Machine-learned estimates follow: all values approximate what the named method would give, and none is a calculation or measurement. Some random noise has been added.

Density functional theory with estimated HSE06 puts the pair binding energy (energy of the isolated neutral defects minus that of the neutral pair) for an extra Co atom between lattice sites paired with the Mn-on-Ti substitution at nearest-neighbour distance in tetragonal SrTiO3 at 3.1 eV.
Checked the estimated HSE06 pair binding energy (energy of the isolated neutral defects minus that of the neutral pair) for a defect pair in HfO2 (Pca21) with Se at a site normally held by O next to Fe substituting for Hf and got 1.6 eV.
Here the neutral binding energy (referenced to the two isolated neutral defects, positive if pairing is favoured) for interstitial S directly beside a single Sn atom replacing Ge in rutile GeO2 is given by estimated HSE06 as 0.7 eV.
Note on Cu at a site normally held by Ga and a single Ag atom replacing Ga side by side in GaP (F-43m): defect binding energy (pair and separate parts all uncharged, positive means bound) with estimated HSE06 is 0.0 eV.
Next is the Mn interstitial and a vacancy left by a missing Ca atom on neighbouring sites in fluorite CaF2, where estimated HSE06 puts the defect binding energy (pair and separate parts all uncharged, positive means bound) at 9.8 eV.
Estimated HSE06 predicts the complex binding energy (sum of the two neutral formation energies minus that of the neutral pair) for ZnO with an extra Zn atom between lattice sites sitting right next to F substituting for O to be about -0.3 eV.
The short answer is that the estimated HSE06 pair dissociation energy (energy needed to split the neutral pair into isolated neutral defects) for a complex of the N interstitial and the Au interstitial at nearest-neighbour separation in α-Al2O3 is 2.0 eV.
Our estimated HSE06 estimate of the complex binding energy (sum of the two neutral formation energies minus that of the neutral pair) for a single N interstitial and the N_i defect on neighbouring sites in ZrO2 is 3.63 eV.
Based on estimated HSE06, the binding energy for Al at an interstitial site and Ni at an interstitial site on neighbouring sites in cubic BN (remark: all defects neutral) is estimated at 2.6 eV.
Entry for Fe at a site normally held by C in the first coordination shell of a single Ca atom replacing C in C: estimated HSE06 pair binding strength (energy by which the neutral pair lies below its separate neutral constituents) = 3.05 eV.
For the N-on-O substitution and the Hf monovacancy side by side in Hf0.5Zr0.5O2 in hafnia's polar orthorhombic form, with Hf and Zr in alternate (001) planes, the pair binding energy (neutral charge states, negative if unbound) at the estimated HSE06 level of theory is 2.2 eV.
In this work, the pairwise binding energy for the Zn-on-Zr substitution adjacent to Sr occupying one Hf site in Hf0.5Zr0.5O2 in hafnia's polar orthorhombic form, with Hf and Zr in alternate (001) planes (remark: all defects neutral) at the estimated HSE06 level is 0.07 eV.
With estimated HSE06, the pairing energy (isolated neutral defects minus neutral pair, positive if bound) for one Pd atom in an interstitial position and C on the P sublattice in adjacent positions in the InP (F-43m) lattice is 0.6 eV.
Question: For the 1NN complex of a vacancy left by a missing Al atom with one Cr atom in place of a host Al atom in LaAlO3 (R-3c) (remark: all defects neutral), what is the pair binding energy in estimated HSE06? Answer: about 1.3 eV.
As for one Si atom in place of a host Al atom paired with a single Hf interstitial at nearest-neighbour distance in α-Al2O3, the pair binding strength (energy by which the neutral pair lies below its separate neutral constituents) with estimated HSE06 comes out at 1.9 eV.
For the Al_i defect paired with an interstitial Fe atom at nearest-neighbour distance in HfSiO4, estimated HSE06 gives the binding energy (neutral pair relative to its separate neutral parts, positive if bound) as 0.07 eV.
The estimated HSE06 binding energy for interstitial W in the first coordination shell of an extra Ru atom between lattice sites in monoclinic ZrO2 (remark: all defects neutral) is about 0.57 eV.
